Machine-learning estimates, not calculations

P-1 In₄Sn₃O₁₂ (01-1) with a Pnma NiSi (111) overlayer was studied in ML-r²SCAN+rVV10 (remark: this method failed a lab check: work of separation), where its work of separation W_sep equals 2.2 J/m^2.